Estimated by a model fitted to DFT

[surrogate HSE06] monoclinic HfZrO4 (Pc), complex of a substitutional nitrogen impurity at the oxygen site and a substitutional germanium impurity at the zirconium site (NO–GeZr), ordered mixed crystal: binding energy (positive if they attract) (Ge_Zr(0) + N_O(+1) → Ge_Zr–N_O(+1)) = 1.04 eV
[ML-HSE06] cubic BAs (F-43m), Si on B's site next to interstitial N (remark: shallow levels aren't counted): transition level below conduction band (+1/0) = 1.8 eV
[ML-predicted r2SCAN] cubic MgO (Fm-3m), diffusion of oxygen-site bromine via oxygen vacancies, rock-salt, 1+ charge state: migration barrier = 4.61 eV
[estimated HSE06] alpha-quartz SiO2 (P3221), complex of a substitutional tin impurity at the silicon site and a substitutional barium impurity at the silicon site (SnSi–BaSi): binding energy (positive if they attract) (Ba_Si(+1) + Sn_Si(0) → Ba_Si–Sn_Si(+1)) = 0.69 eV
[estimated HSE06] cubic Y2O3 (Ia-3), B on Y's site next to Ge on Y's site: binding energy (positive if they attract) (Fermi level at mid-gap) = 0.79 eV
[estimated HSE06] h-BN, complex of the nitrogen vacancy and a substitutional lutetium impurity at the boron site (VN–LuB) (remark: shallow levels aren't counted): transition level above valence band (0/-1) = 4.05 eV
[ML-estimated HSE06] monoclinic InGaZnO4 (P2/m), complex of a chromium interstitial defect and a substitutional silver impurity at the zinc site (Cr_i–Ag_Zn), ordered mixed crystal: binding energy (positive if they attract) (Ag_Zn(0) + Cr_i(+3) → Ag_Zn–Cr_i(+3)) = 1.1 eV
[ML-HSE06] corundum (Al2O3), complex of a substitutional titanium impurity at the aluminum site and a substitutional silicon impurity at the oxygen site (TiAl–SiO): binding energy (positive if they attract) (Fermi level at mid-gap) = 1.6 eV